Estimated by a model fitted to DFT

surrogate r2SCAN+rVV10 run on hexagonal K₃P (101̄0) with a cubic BeTe (110) overlayer finished: work of separation = 0.37 J/m2
surrogate r2SCAN+rVV10 run on I4/mcm CuAl2(101) on I4/mmm In(101) finished: work of separation = 1.42 J/m2
surrogate r2SCAN+rVV10 run on orthorhombic Ru₄Si₃ (001) with a cubic ThN (111) overlayer finished: work of separation = 3.93 J/m2
surrogate r2SCAN+rVV10 run on tetragonal VNi₃ (001) with a cubic Pd (100) overlayer finished: work of separation = 5.18 J/m2
surrogate r2SCAN+rVV10 run on orthorhombic Ag₂SO₄ (111) with a hexagonal Os (0001) overlayer (remark: this method failed a lab check: work of separation) finished: work of separation = 1.52 J/m2
surrogate r2SCAN+rVV10 run on cubic MgCu₂ (100) with a cubic Ag (110) overlayer finished: work of separation = 2.25 J/m2
surrogate r2SCAN+rVV10 run on I4/mmm Sr2ZnN2(001) on Fm-3m ThO2(110) finished: work of separation = 1.67 J/m2
surrogate r2SCAN+rVV10 run on tetragonal ZrH₂ (101) with a hexagonal Mg (0001) overlayer finished: work of separation = 1.61 J/m2
surrogate r2SCAN+rVV10 run on CuAu (101)/TaN (101̄1) (ε-TaN type) stack (remark: this method has passed no lab check, and failed one on pairs that react) finished: work of separation = 2.66 J/m2
surrogate r2SCAN+rVV10 run on orthorhombic La₂TiO₅ (100) with an orthorhombic NaMgF₃ (010) overlayer finished: work of separation = 1.35 J/m2
surrogate r2SCAN+rVV10 run on hexagonal Ti₂GaC (0001) with a hexagonal Ti₂GaN (101̄1) overlayer finished: work of separation = 4.06 J/m2
surrogate r2SCAN+rVV10 run on I4/mcm Ir3Si(110) on Pnnm Pd2B(101) finished: work of separation = 4.47 J/m2
surrogate r2SCAN+rVV10 run on F-43m BAs(111)B on R-3m RbDyO2(0001) finished: work of separation = 0.57 J/m2
surrogate r2SCAN+rVV10 run on Fm-3m PbSe(111) on P63mc CdSe(0001)A finished: work of separation = 0.58 J/m2
surrogate r2SCAN+rVV10 run on Fm-3m TaC(100) on I4/mcm Ta2Si(211) finished: work of separation = 2.93 J/m2
surrogate r2SCAN+rVV10 run on tetragonal TeO₂ (100) with a trigonal HfTe₂ (0001) overlayer (remark: this method failed a lab check: work of separation) finished: work of separation = 0.19 J/m2